Formula & Space group & Case & Theory & Remark & Result \\
\hline
NbN(100)/ML PtSe₂ & - & - & ML-r2SCAN+rVV10 & - & unrelaxed separation energy per unit area 1.55 J/m² \\
langasite-type HfGa₅La₃O₁₄ & - & - & ML-r²SCAN & - & mh* 4.8 m₀ \\
GaKSi₂N₄ & I4̄ & - & ML-HSE06 & - & predicted bandgap energy 4.45 eV \\
IrWAs & Pnma & - & ML-r²SCAN & - & K0 248 GPa \\
RuBi₃O₇ & P1̄ & interchange of one Bi atom and one Ru atom, charge: 0 & ML-r²SCAN & - & energy cost of swapping two nearby atoms 1.74 eV \\
amorphous Ta49Si41Ti10 oxide & - & - & ML-r2SCAN+rVV10 & a learned potential made the glass & formation energy E_f -3.02 eV per atom \\
Zn₂PbAgO₄ & I4̄2m & - & ML-r²SCAN & - & K0 109 GPa \\
NiRhB & C2/m & - & ML-r²SCAN & - & plasma energy 4.50 eV \\